Values estimated by a neural network for possibly hypothetical materials (not first-principles results).

Crystal & Symmetry & Functional & Specific heat at constant volume at 298 K [J/g·K] \\
\hline
trigonal SrAl2Si2O8 & P-3, no. 147 & ML-r2SCAN meta-GGA & 0.643 \\
Mg13Mo12H3BrO51 & Pbca & ML-r²SCAN+rVV10 & 0.608 \\
LiIn5S8 & F-43m & ML-r2SCAN meta-GGA & 0.380 \\
orthorhombic AgInSnS4 & Imma, no. 74 & ML-r2SCAN meta-GGA & 0.341 \\